Properties predicted by machine learning (not calculations).

[ML-r2SCAN+rVV10] non-crystalline 44Nb2O5–39.4Y2O3–16.5ZrO2 (mol%) (remark: a learned potential made the glass): gravimetric density = 5.09 g cm⁻³
[ML-r2SCAN+rVV10] amorphous B48Ti31Al21 oxide (remark: a learned potential made the glass): gravimetric density = 2.79 g cm⁻³
[ML-r2SCAN+rVV10] non-crystalline Ge24Sn9Te67 (remark: a learned potential made the glass): gravimetric density = 5.60 g cm⁻³
[ML-r2SCAN+rVV10] non-crystalline 28.7Al2O3–26.4La2O3–45HfO2 (mol%) (remark: a learned potential made the glass): gravimetric density = 6.28 g cm⁻³
[ML-r2SCAN+rVV10] non-crystalline 68.7GeO2–28.7ZnO–2.6Ga2O3 (mol%) (remark: a learned potential made the glass): gravimetric density = 4.49 g cm⁻³
[ML-r2SCAN] amorphous Co58Ta24W12Cu6 (remark: a learned potential made the glass): gravimetric density = 13.21 g cm⁻³
[ML-r2SCAN+rVV10] non-crystalline As12Te62S26 (remark: a learned potential made the glass): gravimetric density = 4.93 g cm⁻³
[ML-r2SCAN+rVV10] non-crystalline Ge7S86Te7 (remark: a learned potential made the glass): gravimetric density = 2.47 g cm⁻³